Calculated results with some random noise added

1. monoclinic hafnium(IV) oxide, Sr replacing Hf neighboring N replacing O: approximate HSE06 (remark: the host may rearrange around N_O–Sr_Hf(+4); N_O–Sr_Hf(+4) may not be converged) E(4+/3+) - E_VBM 0.67 eV